Estimates for ideal, clean interfaces

At the ML-predicted r2SCAN+rVV10 level, the dysprosium(0001) (P63/mmc)/tantalum monoboride (001) (Cmcm) interface shows an interface separation energy of 3.51 J/m^2. According to ML-predicted r2SCAN+rVV10, Pm-3m LuPd(111) on Fm-3m ThGe(100) has an interface separation energy of 2.16 J/m^2. At the ML-predicted r2SCAN+rVV10 level, Pm-3m ScPt3(100) on P4132 Ta3Al2C(110) shows an interface separation energy of 4.85 J/m^2. At the ML-predicted r2SCAN+rVV10 level, Pnma PtSi(100) on Fm-3m Rb2PtCl6(111) (remark: this method failed a lab check: work of separation) shows an interface separation energy of 0.78 J/m^2. At the ML-predicted r2SCAN+rVV10 level, the ditantalum silicide (211) (I4/mcm)/Hf3Si2(100) (P4/mbm) interface shows an interface separation energy of 3.81 J/m^2. At the ML-predicted r2SCAN+rVV10 level, P42/mnm IrO2(110) on Pnma Co2Si(100) shows an interface separation energy of 3.53 J/m^2. According to ML-predicted r2SCAN+rVV10, the Hf3Si2(110) (P4/mbm)/nickel(100) (Fm-3m) interface has an interface separation energy of 5.08 J/m^2. According to ML-predicted r2SCAN+rVV10, the strontium selenide (100) (Fm-3m)/RbLaS2(10-14) (R-3m) interface has an interface separation energy of 0.91 J/m^2.